| Formula | Symmetry | Method | Plasma frequency [eV] |
|---|---|---|---|
| intermetallic Ba2Y2Ni4Ir3 | C2/m, monoclinic | ML-r2SCAN | 2.2 |
| Hf3Au4Si2 | P-62m | ML-r2SCAN | 2.5 |
| Mg4In3Bi | Pmma | ML-r2SCAN | 6.7 |
| La5Zr9AlTl6Cu8 | Cm, monoclinic | ML-r2SCAN | 1.6 |
| intermetallic Ba3Pd4In4 | Immm, orthorhombic | ML-r2SCAN | 3.4 |
| Pd8Ga2Sn | C2/m | ML-r2SCAN | 5.1 |
| intermetallic HfZrRhPd | F-43m, cubic | ML-r2SCAN | 5.6 |
| intermetallic BaHf2Al3Cu3 | P4/mmm, tetragonal | ML-r2SCAN | 3.2 |